Approximate values from a learned model for known or invented materials (not first-principles results):

| Crystal | Functional | Electron barrier [eV] |
|---|---|---|
| CuAu(101) on CaCO3(10−14) (calcite structure) | ML-r2SCAN+rVV10 with HSE06 band edges | 4.04 |
| Au(111) in contact with Y$_{2}$SiO$_{5}$(001) (X2 oxyorthosilicate structure) | ML-r2SCAN+rVV10 with HSE06 band edges | 4.23 |
| Pd(001) on BeAl2O4(101) (olivine structure) | ML-r2SCAN+rVV10 with HSE06 band edges | 5.19 |
| In(101) on Al2O3(100) (β-gallia structure) | ML-r2SCAN+rVV10 with HSE06 band edges | 2.43 |